Machine-learning estimates, not calculations

The 1NN complex of the C_N substitutional defect with P occupying one N site in orthorhombic Si2N2O was studied in ML-HSE06 (remark: shallow levels aren't counted), where its ε(0/-1) above the valence band maximum equals 2.79 eV. C on O's site next to S on O's site in rutile SnO2 (P42/mnm) was studied in ML-predicted HSE06, where its defect-pair binding energy for C_O(0) + S_O(0) → C_O–S_O(0) equals 1.26 eV.